Machine-learning estimates, not calculations

According to estimated r²SCAN+rVV10, a film of tetragonal BiOF (001) on trigonal CaSb$_2$O$_6$ (10$\bar{1}$2) has a W$_{sep}$ of 0.75 J/m2.
At the estimated r²SCAN+rVV10 level, a film of rhombohedral AgScO$_2$ (0001) on tetragonal Cu$_2$ZnSnS$_4$ (100) shows a W$_{sep}$ of 1.11 J/m2.
According to estimated r²SCAN+rVV10, a film of trigonal TiTe$_2$ (0001) on hexagonal Ti (0001) has a W$_{sep}$ of 2.12 J/m2.
At the estimated r²SCAN+rVV10 level, the RuAl (110)–CoSi (110) interface (remark: this method has passed no lab check, and failed one on pairs that react) shows a W$_{sep}$ of 3.79 J/m2.